Estimated by a model fitted to DFT

3C-SiC, Be_Si-N_i / surrogate HSE06 / E_b (E_F at midgap, positive if bound) 2.67 eV
monoclinic HfO2 [P21/c], W on Hf's site next to interstitial Cu / ML-predicted HSE06 (remark: shallow levels aren't counted) / (1+/0) defect level above the top of the valence band 4.42 eV
diamond (C), Lu_C-V_C / ML-HSE06 / E_b (Lu_C′ + V_C′′ -> (Lu_C-V_C)′′′, positive if bound) 8.49 eV
Si2N2O [Cmc21], N_O-Sr_Si / ML-estimated HSE06 / E_b (N_O^{×} + Sr_Si^{••} -> (N_O-Sr_Si)^{••}, positive if bound) 2.42 eV